Rough figures, taken from calculations and perturbed at random

With approximate HSE06, we obtain for Al on Zr's site next to Sr on Hf's site in Hf0.5Zr0.5O2 in hafnia's polar orthorhombic form, with Hf and Zr in alternate (001) planes (remark: the host may rearrange around Al_Zr–Sr_Hf(-1)) a transition level for -1/-3 relative to the VBM of 1.56 eV.

Calculations on a nearest-neighbor pair of a H_i interstitial and an Y atom occupying an Al site in wurtzite AlN with approximate HSE06 yield a transition level above valence band (+1/-1) of 3.18 eV.